Machine-learning estimates, not calculations

With ML-estimated HSE06, we obtain for Mn on Y's site next to a vacancy of Y in C-type Y2O3 a binding energy (positive if they attract) (Mn_Y(-1) + v_Y(-3) → Mn_Y–v_Y(-4)) of -0.62 eV. With estimated r2SCAN, we obtain for Co_i migration in corundum alumina in R-3c (q=+2) a migration barrier of 3.19 eV. Calculations on a vanadium interstitial next to a vanadium interstitial in zinc-blende cadmium telluride with ML-HSE06 yield a binding energy (positive if they attract) (vanadium_i(+1) + vanadium_i(+1) → vanadium_i–vanadium_i(+2)) of 0.2 eV. With ML-estimated HSE06, we obtain for C_B-Ta_B in cubic boron nitride (BN) in F-43m (remark: shallow levels aren't counted) a transition level above valence band (+3/+2) of 2.41 eV. Calculations on Fe_Sc-Y_Sc in cubic scandium oxide in Ia-3 with surrogate HSE06 yield a binding energy (positive if they attract) (Fe_Sc(-1) + Y_Sc(0) → Fe_Sc–Y_Sc(-1)) of 0.2 eV. Calculations on F_O-Ge_Sr in tetragonal strontium titanate with surrogate HSE06 yield a binding energy (positive if they attract) (F_O(+1) + Ge_Sr(0) → F_O–Ge_Sr(+1)) of 0.11 eV. With estimated HSE06, we obtain for Sr_In-W_Ga in monoclinic IGZO (InGaZnO4) in P2/m (ordered alloy phase) a binding energy (positive if they attract) (Fermi level at mid-gap) of 0.96 eV. With estimated HSE06, we obtain for Sn_C-Cr_i in β-silicon carbide a binding energy (positive if they attract) (Sn_C(+1) + Cr_i(+2) → Sn_C–Cr_i(+3)) of 0.32 eV. Calculations on Ag_Hf-F_O in baddeleyite-type hafnium oxide with ML-predicted HSE06 yield a binding energy (positive if they attract) (Ag_Hf(-1) + F_O(+1) → Ag_Hf–F_O(0)) of 0.86 eV. Calculations on C_Al-Sr_La in rhombohedral lanthanum aluminate with ML-HSE06 yield a binding energy (positive if they attract) (C_Al(+3) + Sr_La(0) → C_Al–Sr_La(+3)) of 0.56 eV. With ML-estimated HSE06, we obtain for Fe_Sn-S_O in tetragonal rutile tin dioxide a binding energy (positive if they attract) (Fe_Sn(0) + S_O(+4) → Fe_Sn–S_O(+4)) of 1.13 eV. With estimated HSE06, we obtain for As on Be's site next to Li on Be's site in wurtzite BeO in P63mc (remark: shallow levels aren't counted) a transition level above valence band (-2/-4) of 9.16 eV. Calculations on In on Zr's site next to Ta on Zr's site in monoclinic ZrO2 in P21/c with ML-HSE06 yield a binding energy (positive if they attract) (In_Zr(0) + Ta_Zr(+1) → In_Zr–Ta_Zr(+1)) of 0.09 eV. With ML-predicted HSE06, we obtain for Li_Hf-Sr_Hf in monoclinic ordered Hf0.5Zr0.5O2 in Pc (ordered alloy phase) (remark: shallow levels aren't counted) a transition level above valence band (-1/-3) of 1.65 eV. With ML-HSE06, we obtain for Mo_i migration in zinc-blende gallium antimonide in F-43m (q=+1) a migration barrier of 1.04 eV. Calculations on Ge_In-Cr_i in c-indium oxide with ML-predicted HSE06 (remark: shallow levels aren't counted) yield a transition level above valence band (+4/+3) of 0.98 eV.